Crystal; Space group; System; Theory; Remark; Result
NiTiO3; Imm2, No. 44; Rh_{Ti} center, growth conditions most conducive to defect formation; ML-r²SCAN with HSE06 band edges; further charges may be stable; formation energy with the Fermi level at midgap 0.56 eV
MnTiTaO6; P42nm, No. 102; -; ML-r²SCAN+U; -; heat of formation -2.91 eV atom⁻¹